Estimates, from a fitted model

Columns: ML-estimated band gap [eV]; ML-estimated bulk modulus [GPa]; ML-estimated coefficient of thermal conductivity [W/(m K)]
EuFeGe2O7 | 2.78 121 3.96
ordered Bi$_2$Se$_{1.75}$S$_{1.25}$ | 0.44 42.7 0.97
monoclinic Nd$_{0.06}$Sb$_{1.94}$O$_5$ (C2/c) | 3.52 140 8.4
KEuBr$_3$ | 3.02 18.8 0.84
Sc$_{0.8}$In$_{1.2}$O$_3$ | 4.01 180 8.3
Pr$_{0.72}$Sc$_{1.28}$Se$_3$ | 1.18 70 1.28
Dy$_{0.1}$Y$_{0.9}$VO$_4$ | 3.72 132 8.3
K0.97Rb0.03AgC2O2N2 | 3.96 17.5 1.19